GaPdMg6 (I4/mmm) by ML-DFT (PBEsol) → G 25 GPa
Ni6CuAl2TiSb (R-3m) by ML-r2SCAN meta-GGA → G 45 GPa
HfFrTl (P-62m) by ML-r2SCAN meta-GGA → G 11 GPa
beryllium tungstate (P-43m) by ML-r2SCAN+U+rVV10 → G 48 GPa